Surrogate-model predictions

Within ML-estimated r2SCAN+rVV10, cubic V$_3$Si(100) grown on hexagonal ZnO(10$\bar{1}$0) (remark: this method failed a lab check: work of separation) is found to have a work of separation of 2.35 J/m².